Q: What does ML-r2SCAN+rVV10 give for BaO-terminated BaZrO3(001) covered by Ir(111) (remark: this method failed a lab check)?
A: The work of adhesion (at most twice the metal's surface energy) is 0.87 J/m².